Estimates, from a fitted model

Columns: ML-estimated band gap [electron volts]; ML-estimated volume per atom [Å³]; ML-estimated room-temperature thermal conductivity [W/(m K)]
KP1.98S6SbZr0.02 = 2.78 25 1.02
IrGe3As3 = 0.83 19.2 5.5
Fe2CaNdS6 = 0.65 19.9 1.46
KV3.88Cu0.12H11O16 = 2.52 10.4 1.80
SrZrS0.69Se2.31 = 1.49 25 1.15
Na2SrSiSe4 (I-42m) = 3.35 26 1.07
Lu0.42Dy0.58VO4 = 3.63 13.2 6.6
InFe2RbO5 = 1.90 13.7 4.34